# Estimates from a network trained on simulations for materials that may not exist (not calculations)

Ge2HfSe4 in C2/m was studied in ML-r2SCAN+rVV10, where its effective mass of a hole (m*_h) equals 0.51 m_e.
Within ML-r2SCAN with HSE06 band edges, AlGaSb2(001) covered by MoNi4 (remark: this method failed a lab check) is found to have a Schottky barrier Φ_n of 0.54 eV.